Machine-learning estimates, not calculations

a Hf₅Si₃(0001)/WC(101̄0) stack was studied in surrogate r²SCAN+rVV10, where its W_sep equals 3.84 J m⁻².

Within surrogate r²SCAN+rVV10, a MgPd(111)/CaF₂(111) stack (remark: this method failed a lab check: work of separation) is found to have a W_sep of 0.54 J m⁻².

a Nb₂Se(001)/cubic ZrO₂(110) stack was studied in surrogate r²SCAN+rVV10 (remark: this method failed a lab check: work of separation), where its W_sep equals 1.26 J m⁻².

Zr(0001) in contact with Zr-terminated Zr₂SnC(0001) was studied in surrogate r²SCAN+rVV10 (remark: this method has passed no lab check, and failed one on pairs that react), where its W_sep equals 3.48 J m⁻².

a V₆C₅(0001)/Fe₃C(010) stack was studied in surrogate r²SCAN+rVV10, where its W_sep equals 5.25 J m⁻².

Within surrogate r²SCAN+rVV10, Fm-3m ZrO2(111) on P63/mmc BN(0001) is found to have a W_sep of 0.41 J m⁻².

P42/mnm CoGa3(111) on Pm-3m TmAu(111) was studied in surrogate r²SCAN+rVV10, where its W_sep equals 2.73 J m⁻².

Within surrogate r²SCAN+rVV10, a ZrMo₂(111)/LaMg₃(111) stack is found to have a W_sep of 3.59 J m⁻².

Within surrogate r²SCAN+rVV10, Pm-3m SrTl(110) on Cmcm TiSi2(021) is found to have a W_sep of 1.67 J m⁻².

an AlGaN₂(100) [wurtzite (11-20)]/Ca₂GeO₄(010) stack was studied in surrogate r²SCAN+rVV10, where its W_sep equals 1.65 J m⁻².

Within surrogate r²SCAN+rVV10, a Co₂MnSn(110)/InOF(011) stack (remark: this method failed a lab check: work of separation) is found to have a W_sep of 1.34 J m⁻².

a PbF₂(111)/KAlF₄(001) stack was studied in surrogate r²SCAN+rVV10, where its W_sep equals 0.19 J m⁻².

Within surrogate r²SCAN+rVV10, a SrSn₂As₂(0001)/SrO(100) stack (remark: this method failed a lab check: work of separation) is found to have a W_sep of 0.41 J m⁻².

Within surrogate r²SCAN+rVV10, a CuTe(001)/cubic HfO₂(111) stack (remark: this method failed a lab check: work of separation) is found to have a W_sep of 0.32 J m⁻².

I4/mmm NbPd3(101) on Fm-3m Co(100) was studied in surrogate r²SCAN+rVV10, where its W_sep equals 4.65 J m⁻².

a MnAl(201)/Pt(100) stack was studied in surrogate r²SCAN+rVV10, where its W_sep equals 5.11 J m⁻².

a ZnIn₂Se₄(100)/hexagonal CuAlO₂(101̄0) stack was studied in surrogate r²SCAN+rVV10, where its W_sep equals 0.64 J m⁻².

Within surrogate r²SCAN+rVV10, a tetragonal BaTiO₃(100)/Na₂S₅(110) stack is found to have a W_sep of 0.65 J m⁻².

a Ta₃Al₂C(100)/MgPd(100) stack was studied in surrogate r²SCAN+rVV10, where its W_sep equals 4.36 J m⁻².

P63/mmc Lu(10-10) on Fm-3m Al(100) was studied in surrogate r²SCAN+rVV10, where its W_sep equals 2.85 J m⁻².

Within surrogate r²SCAN+rVV10, P63/mmc Er(10-10) on R-3m LiRhO2(0001) (remark: this method failed a lab check: work of separation) is found to have a W_sep of 2.97 J m⁻².

a Mo₂N(100)/Li(110) stack was studied in surrogate r²SCAN+rVV10, where its W_sep equals 2.11 J m⁻².

Within surrogate r²SCAN+rVV10, a NiSb(101̄0)/PdSi(011) stack is found to have a W_sep of 1.54 J m⁻².

Pd(111) in contact with NaF(001) was studied in surrogate r²SCAN+rVV10 (remark: this method failed a lab check: a work of adhesion's change between two substrates), where its W_sep equals 0.47 J m⁻².